ML-r2SCAN+rVV10 with HSE06 band edges gives the Sb₂Te₃ monolayer/Pd(110) interface (remark: this method failed a lab check) an electron barrier of 0.1 eV. ML-r2SCAN+rVV10 with HSE06 band edges gives the WS₂ monolayer/NiAl(110) interface (remark: this method failed a lab check) an electron barrier of 0.7 eV. ML-r2SCAN+rVV10 with HSE06 band edges predicts that monolayer BiOI on VN(100) (remark: this method failed a lab check) has an electron barrier of -0.5 eV. ML-r2SCAN+rVV10 with HSE06 band edges gives the WSSe monolayer (Se side down)/Ir(111) interface (remark: this method failed a lab check) an electron barrier of 1.1 eV. ML-r2SCAN+rVV10 with HSE06 band edges predicts that the α-In₂Se₃ monolayer (tetrahedral In down)/NiSi₂(111) interface (remark: this method failed a lab check) has an electron barrier of 0.5 eV. ML-r2SCAN+rVV10 with HSE06 band edges predicts that the MoSSe monolayer (S side down)/Pb(110) interface (remark: this method failed a lab check) has an electron barrier of 0.2 eV. ML-r2SCAN+rVV10 with HSE06 band edges gives the MoSSe monolayer (S side down)/Ga(010) interface (remark: this method failed a lab check) an electron barrier of 0.4 eV. ML-r2SCAN+rVV10 with HSE06 band edges predicts that the InSe monolayer/ZrC(100) interface (remark: this method failed a lab check) has an electron barrier of 0.1 eV. ML-r2SCAN+rVV10 with HSE06 band edges gives monolayer WSe2 on In(001) (remark: this method failed a lab check) an electron barrier of 0.7 eV. ML-r2SCAN+rVV10 with HSE06 band edges gives the phosphorene monolayer/Ir(111) interface (remark: this method failed a lab check) an electron barrier of 0.4 eV. ML-r2SCAN+rVV10 with HSE06 band edges predicts that monolayer SnSe2 on NiAl(110) (remark: this method failed a lab check) has an electron barrier of 0.4 eV. ML-r2SCAN+rVV10 with HSE06 band edges gives the ZrNCl monolayer/Ni(110) interface (remark: this method failed a lab check) an electron barrier of 0.0 eV.